# ML estimates (not first-principles results)

Calculations on SrMn4Bi3WO15 (space group #174) with ML-r2SCAN+U yield a rigidity modulus of 55 GPa. With ML-r2SCAN with HSE06 band edges, we obtain for substitutional Ti on the Zn site (Ti_Zn) in ZnAu2F8 (space group #14) (remark: further charges may be stable) a (0/1-) CTL above the VBM of 3.77 eV. Calculations on ZrAs2O7F4 (space group #147) with ML-r2SCAN and r2SCAN+rVV10 yield a high-frequency relative permittivity of 2.61. Calculations on Bi(0001) on Mo2B(101) with ML-r2SCAN+rVV10 (remark: this method failed a lab check) yield a work of separation of 2.02 J m-2. With ML-r2SCAN+rVV10 with HSE06 band edges, we obtain for Co(0001) on Li3PO4(110) a φ_Bn of 4.71 eV. With ML-DFT-r2SCAN, we obtain for La2Fe3Si (space group #44) a bulk modulus K of 71 GPa. With ML-r2SCAN+rVV10, we obtain for a TiAl3(101)/HfMo2(111) stack (remark: this method failed a lab check) a work of separation of 4.92 J m-2. Calculations on a TiS3(001)/ZnWO4(110) stack with ML-r2SCAN+rVV10 (remark: this method failed a lab check) yield a work of separation of 0.31 J m-2. With ML-DFT-r2SCAN, we obtain for Sr9Hf6Ag12Sn4Pd12 (space group Immm) an enthalpy of formation of -0.51 eV per atom. Calculations on the Ca0.5Pb0.5Zr0.5Sn0.5O3/BaZrO3 heterojunction (substrate: BaSnO3(001)) with an ML model of a dielectric-dependent hybrid + SOC (remark: this method failed a lab check) yield a conduction-band offset (BaZrO3 minus Ca0.5Pb0.5Zr0.5Sn0.5O3) of -0.33 eV. With ML-DFT-r2SCAN, we obtain for Ti3Pd2In2 (space group R-3m) a Drude plasma frequency of 2.09 eV. Calculations on Sr2RhIr3 (space group #166) with ML-DFT-r2SCAN yield a bulk modulus K of 151 GPa. Calculations on Rh(111) on LiGaO2(100) with ML-r2SCAN+rVV10 with HSE06 band edges yield a φ_Bn of 2.04 eV. Calculations on a-Ge7Sb17Se76 with ML-r2SCAN+rVV10 (remark: a learned potential made the glass) yield an elastic modulus of 16.0 GPa. Calculations on a SeCa2(100) slab (space group #2) with ML-r2SCAN+rVV10 yield a work function of 2.83 eV. Calculations on Li3MgZrNb3Te4O24 (space group Pmm2) with ML-DFT-r2SCAN yield an enthalpy of formation of -2.11 eV per atom. Calculations on a Ti5Si3/CdSe(000-1) Schottky junction with ML-DFT-r2SCAN yield a γ_int of -0.01 J m-2. With ML-HSE06 + SOC, we obtain for Si0.5Ge0.5/Si0.25Ge0.75 on Si0.95Ge0.05(110) (remark: this method failed a lab check) a valence-band offset (Si0.5Ge0.5 minus Si0.25Ge0.75) of -0.27 eV. Calculations on Cu3In3Ga2P2S6 (space group #121) with ML-r2SCAN+rVV10 yield an estimated electronic band gap of 0.63 eV. With ML-DFT-r2SCAN, we obtain for a Ni4B3/Cd2SeTe(001) Schottky junction a γ_int of 1.36 J m-2. Calculations on BiPtRh2O6 (space group Cmmm) with ML-r2SCAN, quasi-harmonic to first order yield a r2SCAN-calculated average linear thermal expansivity at T = 300 K of 6.1 ppm/K. With ML-DFT-r2SCAN, we obtain for an ordered Ta0.5Nb0.5Ge2(201) slab (space group #12) a specific surface energy of 1.52 J m-2. With ML-DFT-HSE06, we obtain for a CuCa2(AsO4)2(11-1) slab (space group #2) (from the bulk band edges) a valence band maximum below the vacuum level of 7.75 eV. With ML-r2SCAN+U, we obtain for LuMnBO5 (space group #14) (remark: without LO-TO splitting) a highest-frequency Γ mode without LO–TO splitting of 1096 cm-1.